Learned estimates of DFT results for materials that may not exist (not first-principles results).

amorphous Co55Zr22Fe17B6
functional: ML-r²SCAN
remark: a learned potential made the glass
E$_{form}$: -0.05 eV atom⁻¹